Estimated by a model fitted to DFT

FePd(001) (P4/mmm)/MnAs(101̄0) (P6₃/mmc)
functional: estimated r2SCAN+rVV10
interfacial work of separation: 2.99 J m⁻²

Hf₅Si₃(101̄0) (P6₃/mcm)/ScB₂(0001) (P6/mmm)
functional: estimated r2SCAN+rVV10
interfacial work of separation: 5.54 J m⁻²

P63/mmc Ti2AlN(0001) on P63/mmc Dy(0001)
functional: estimated r2SCAN+rVV10
interfacial work of separation: 3.1 J m⁻²

I4/mmm Pt2Si(112) on Cmc21 SrBi2Ta2O9(100)
functional: estimated r2SCAN+rVV10
remark: this method failed a lab check: work of separation
interfacial work of separation: 1.37 J m⁻²

Cr₃Si(100) (Pm3̄n)/NbN(100) (Fm3̄m)
functional: estimated r2SCAN+rVV10
interfacial work of separation: 4.05 J m⁻²

PdTe₂(0001) (P3̄m1)/BaMg₂Bi₂(0001) (P3̄m1)
functional: estimated r2SCAN+rVV10
remark: this method failed a lab check: work of separation
interfacial work of separation: 0.7 J m⁻²

LaSn₃(100) (Pm3̄m)/Ru(0001) (P6₃/mmc)
functional: estimated r2SCAN+rVV10
interfacial work of separation: 3.12 J m⁻²

Ge(100) (Fd3̄m)/SrZrO₃(110) (Pm3̄m)
functional: estimated r2SCAN+rVV10
interfacial work of separation: 1.22 J m⁻²

PaAs₂(001) (P4/nmm)/BaSnO₃(100) (Pm3̄m)
functional: estimated r2SCAN+rVV10
remark: this method failed a lab check: work of separation
interfacial work of separation: 1.99 J m⁻²

SrHfO₃(001) (Pnma)/XeF₄(102̄) (P2₁/c)
functional: estimated r2SCAN+rVV10
interfacial work of separation: 2.62 J m⁻²

NiSb(0001) (P6₃/mmc)/NbAs(103) (I4₁md)
functional: estimated r2SCAN+rVV10
interfacial work of separation: 2.84 J m⁻²

Fe(110) (Im3̄m)/Te(101̄0) (P3₁21)
functional: estimated r2SCAN+rVV10
remark: this method failed a lab check: work of separation
interfacial work of separation: 2.28 J m⁻²